ML-estimated shear modulus of FeNiRh is 76 gigapascals at RT.
Per our discussion, Ba(HSe)2 has an ML-estimated shear modulus of 6.1 gigapascals.